Compound	Functional	Volumetric mass density [g/cm^3]
non-crystalline Mg<sub>23.5</sub>Si<sub>10.2</sub>Al<sub>9</sub>O<sub>57.4</sub>	an ML model of a learned potential	2.78